## R-3m SrZrN2(10-14) on C2/m HgCdO2(11-1)
ML-r²SCAN+rVV10 with HSE06 band edges results
valence offset (film less substrate): 1.60 eV

## BaCrSi4O10 (P4/ncc), at 300 K
ML-r²SCAN+U results
isotopically pure lattice thermal conductivity: 1.43 W/(m K)

## SrHfS3 (P21/m)
ML-r²SCAN+rVV10 results
static dielectric constant: 19.5

## triclinic AlTa₃N₆ (P1, no. 1)
ML-DD-r²SCANH results
estimated band gap: 2.08 eV

## triclinic Mg₃MnVO₅ (P1̄, no. 2)
ML-r²SCAN+U results
shear modulus: 111 GPa

## Ge₀.₁₁As₀.₃₆Se₀.₅₃ glass
an ML model of a learned potential results
density: 4.18 g/cm³

## monolayer h-BN on Ni(110)
ML-r²SCAN+rVV10 with HSE06 band edges results
remark: this method failed a lab check
electron barrier: 2.03 eV

## Ga₀.₁₅Ge₀.₂₆As₀.₀₉Se₀.₅ glass
ML-r²SCAN+D3 results
remark: a learned potential made the glass
estimated gap without tail states: 1.61 eV

## P₀.₄₂C₀.₃₅H₀.₂₃ glass (2.101 g/cm3)
ML-DFT (r2SCAN) results
remark: a learned potential made the glass
static dielectric constant: 9.0

## ZnTaWO6 (P42nm)
ML-r²SCAN+U results
shear modulus: 90 GPa

## β-(Al₀.₂₅Ga₀.₇₅)₂O₃/β-Al₀.₅In₀.₂₅Ga₁.₂₅O₃ heterojunction, coherently strained to (001)-oriented β-Al₁.₅In₀.₅O₃
an ML model of a dielectric-dependent hybrid + spin-orbit coupling results
remark: this method failed a lab check
hole barrier from the first layer into the second: -0.03 eV

## amorphous Ir75La25 oxide
ML-r²SCAN+rVV10 results
remark: a learned potential made the glass
Young's modulus: 78 GPa

## W(110)/La₂O₃(0001) (A-type sesquioxide type)
ML-r²SCAN+rVV10 with HSE06 band edges results
electron barrier: 1.45 eV

## (001)-oriented monoclinic Ca₂₄Mg₇GaCu₈ surface (P2₁/m, no. 11)
ML-DFT (r2SCAN) results
work function: 2.96 eV

## crystalline WN on amorphous ZrO2
ML-DFT (r2SCAN) results
remark: a learned potential made the glass; this method failed a lab check
effective work function: 3.96 eV

## (011̄3)-oriented trigonal CsK₈Br surface (P3m1, no. 156)
ML-r²SCAN+rVV10 results
surface energy: 0.14 J/m²

## (101̄1)-oriented rhombohedral NaTaB₃ surface (R3̄m, no. 166)
ML-DFT (r2SCAN) results
adsorption energy of F by r2SCAN: -2.39 eV

## NaCd2InSe4 (Cm), (010) surface
ML-r²SCAN+rVV10 results
surface energy: 0.43 J/m²

## trigonal BiSbTe₂ (P3m1, no. 156)
ML-DFT (r2SCAN) results
formation energy: -0.14 eV per atom

## monoclinic InBrF₂ (Cc, no. 9)
ML-r²SCAN+rVV10 results
bulk modulus: 28.4 GPa

## a-SiO₂/(Tb,Ta)Ox/a-HfO₂ (Tb:Ta = 75:25 in the interlayer)
ML-DFT (r2SCAN) results
remark: a learned potential made the glass; this method failed a lab check; the HfO2 is largely crystalline
threshold shift: -0.288 V

## monoclinic Mg₂TiSnO₆ (C2, no. 5)
ML-DFT (r2SCAN) results
shear modulus: 76 GPa

## amorphous Hf69Y17Ti14 oxynitride with 30% N
ML-DFT (r2SCAN) results
remark: a learned potential made the glass
static dielectric constant: 23.3

## hexagonal Zr(0001) grown on fluorite-type HgF₂(100)
ML-r²SCAN+rVV10 results
remark: this method failed a lab check
work of separation: 6.23 J/m²